A fitted model's guesses for real and hypothetical materials (not simulated directly):

Task: estimate the ML-r2SCAN+rVV10 result for the (10$\bar{1}$) face of PtAu$_3$Te$_4$ (C2/m, No. 12).
Answer: work function 4.9 eV

Q: What does ML-r2SCAN+rVV10 give for the (110) face of La$_6$Ga$_2$O (Fm$\bar{3}$m, No. 225)?
A: The work function is 2.8 eV.

Task: estimate the ML-r2SCAN result for the (10-11) surface of CoSb (P63/mmc).
Answer: work function 4.5 eV

Task: estimate the ML-r2SCAN result for the (001) face of SrPd$_2$AsP (I4mm, No. 107).
Answer: work function 2.3 eV

Task: estimate the ML-PBEsol result for the (212) face of HfAg$_2$Ga (P4$_2$/mmc, No. 131).
Answer: work function 4.3 eV

Q: What does ML-PBEsol give for the (111) face of Mg$_2$Zn$_2$Al (P4/mbm, No. 127)?
A: The work function is 3.9 eV.

Q: What does ML-r2SCAN give for the (210) surface of RhAu (Pbcm)?
A: The work function is 5.2 eV.

Q: What does ML-r2SCAN give for the (110) face of FeWN$_2$ (Pnma, No. 62)?
A: The work function is 4.5 eV.